Neural-network predictions for materials that may not exist.

formula	symmetry	case	functional	remark	result
Ta5Rh4Ir intermetallic	P4/mmm	neutral V_Rh center, Rh-rich regime	ML-DFT (r2SCAN)	-	defect formation energy 2.93 eV
Ti3Ta on top of amorphous SiO2	-	-	ML-DFT (r2SCAN)	a learned potential made the glass	unrelaxed work of separation 3.40 J/m²
C15H10Cl2O	P-1	(001) slab	ML-r2SCAN+rVV10	-	ionization potential 5.34 eV
trigonal ZrTe2(0001) on a trigonal Cs2PtC2(11-20) substrate	-	-	ML-r2SCAN+rVV10 with HSE06 band edges	this method failed a lab check	electron barrier 1.47 eV
amorphous Sn0.6Ta0.4O1.6N0.4 on monolayer WS2	-	-	ML-r2SCAN with hybrid band edges	a learned potential made the glass; this method failed a lab check	electron barrier 0.02 eV
strontium gadolinium bromide Sr2GdBr7	P2_1/c	(010) slab, from the bulk band edges	ML-hybrid DFT (HSE06)	-	ionization potential 7.72 eV
junction between SrZrO3 and PbTiO3, (001) orientation, at the in-plane lattice constant of K0.5Ag0.5TaO3	-	-	an ML model of a dielectric-dependent hybrid with spin–orbit coupling	this method failed a lab check	hole barrier from the first layer into the second -1.58 eV
calcium copper ruthenium oxide Ca2CuRuO6	C2	(11-1) slab	ML-RPBE	-	adsorption energy of Cl by RPBE -0.17 eV